Approximate values from a learned model for known or invented materials (not simulated directly):

ML-HSE06 + SOC run on In₀.₁₈₇₅Ga₀.₈₁₂₅As₀.₆₈₇₅Sb₀.₃₁₂₅/In₀.₁₈₇₅Al₀.₃₁₂₅Ga₀.₅As heterostructure, coherently strained to (001)-oriented InP (remark: this method failed a lab check) finished: conduction band step from In₀.₁₈₇₅Ga₀.₈₁₂₅As₀.₆₈₇₅Sb₀.₃₁₂₅ to In₀.₁₈₇₅Al₀.₃₁₂₅Ga₀.₅As = 0.20 eV
ML-DFT (r2SCAN) run on IrTe₂ on top of CdZnTe₂(110) finished: interface energy E_int = 0.69 J/m^2
ML-r2SCAN with HSE06 band edges run on InAl₃N₄ (Cm), N monovacancy (VN) (remark: further charges may be stable) finished: E(+1/0) - E_VBM = 3.31 eV
ML-DFT (r2SCAN) run on LiHgPS₄ (Pbam), temperature: 300 finished: average LTC at 300 K excluding isotope scattering, from r2SCAN Boltzmann transport calculations = 0.85 W m⁻¹ K⁻¹
ML-DFT (r2SCAN) run on In in Al at 400 K finished: free energy of grain boundary segregation = -0.52 eV
ML-r2SCAN+rVV10 run on monolayer GaTe on AuAl2(111) finished: unrelaxed work of separation W_sep = 0.44 J/m^2
ML-DD-RSH-CAM run on Al₅InSb₃Te₃As₃ (R3̄), antisite Sb on the In sublattice (SbIn) (remark: further charges may be stable) finished: E(+1/0) - E_VBM = 0.76 eV
ML-hybrid DFT (HSE06) run on Ca3NBr3 (P21/m), N vacancy (remark: further charges may be stable) finished: E(+1/0) - E_VBM = 3.37 eV
ML-r2SCAN+rVV10 run on FrEuBr₃ (Cmcm) finished: formation energy = -2.23 eV per atom
an ML model of the study of a defect (r2SCAN+rVV10, against HSE06's band edges) run on tin(IV) bromide (P2₁/c), Se substituting for Br (SeBr) (remark: further charges may be stable) finished: formation energy of the defect with the Fermi level at mid-gap, under growth conditions that favour it = 1.26 eV
ML-r2SCAN+rVV10 run on P41212 SiO2(001) on F-43m DyNiSb(100) (remark: this method failed a lab check) finished: W_sep = 2.14 J/m^2
ML-r2SCAN+rVV10 with HSE06 band edges run on Y(0001) deposited on ZrO₂(210) (polar orthorhombic hafnia type) finished: barrier height ΦBn = 0.92 eV
ML-r2SCAN with HSE06 band edges run on ZnMo₂O₇ (P2₁), Ti substituting for Zn (TiZn) (remark: further charges may be stable) finished: E(+1/0) - E_VBM = 4.05 eV
ML-r2SCAN+rVV10 run on amorphous In41Si30Cu29 oxide (remark: a learned potential made the glass) finished: energy of formation = -2.10 eV per atom
ML-DFT (r2SCAN) run on Sr₂Zn₂P₃ (C2/m) finished: rigidity modulus = 41.7 GPa
ML-DD-RSH-CAM run on RbY₃F₁₀ (Fm3̄m), native F interstitial (Fᵢ) (remark: further charges may be stable) finished: E(0/-1) - E_VBM = 3.81 eV
ML-r2SCAN+rVV10 run on KLaS2 (Fd-3m), (100) surface finished: valence band maximum below the vacuum level = 4.91 eV
an ML model of a learned potential run on a-Se₅₅As₄₅ finished: mass density = 4.25 g/cc
ML-r2SCAN+rVV10 run on a-TiO₂–Nb₂O₅–WO₃ (60.8 mol% TiO₂, 26.6 mol% Nb₂O₅, 12.7 mol% WO₃) (remark: a learned potential made the glass) finished: mass density = 4.40 g/cc
ML-DFT-PBEsol run on Ti3HgAlB3 (P-3m1) finished: bulk modulus = 151 GPa
ML-r2SCAN with hybrid band edges run on Ca₀.₆La₀.₄O₁.₂ gate dielectric on GaN (remark: a learned potential made the glass; this method failed a lab check) finished: conduction band discontinuity (barrier for electrons) = 1.33 eV
ML-DFT (r2SCAN) run on Y₈Ga₄Cu₇Ni (P6₃/mmc) finished: predicted energy band gap = 0.00 eV
ML-hybrid DFT (HSE06) run on Tl₂TiO₃ (P2₁/m) finished: predicted energy band gap = 2.28 eV
ML-RPBE run on (105) ScCo₂B₂ surface (Imm2) finished: RPBE adsorption energy of OH = -1.45 eV
ML-DFT (r2SCAN) run on Ra₂ScTaO₆ (Fm3̄m) finished: rigidity modulus = 98 GPa
ML-r2SCAN+rVV10 run on fcc Ag(111) covered by rhombohedral RhF₃(112̄0) (remark: this method failed a lab check) finished: W_sep = 1.68 J/m^2
ML-DFT (r2SCAN) run on Li₂Mo₃Si₃ (Ibam) finished: predicted energy band gap = 0.00 eV
ML-DFT (r2SCAN) run on Ba₂Be₂AlFeIr₄ (P2/m) finished: ħω_p = 2.54 eV
ML-DFT (r2SCAN) run on Nb2Cu5Sn3 (P4mm) finished: bulk modulus = 130 GPa
ML-r2SCAN+rVV10 with HSE06 band edges run on rhombohedral YOF(0001) on a rhombohedral AlF₃(101̄1) substrate finished: valence band step from AlF₃ to YOF = 3.84 eV
ML-DFT (r2SCAN) run on a-SiO₂–TiO₂–SrO (59 mol% SiO₂, 33 mol% TiO₂, 8 mol% SrO) (remark: a learned potential made the glass) finished: ΔEf = -3.00 eV per atom
ML-hybrid DFT (HSE06) run on KAg₃S₂ (C2/m) finished: predicted energy band gap = 1.10 eV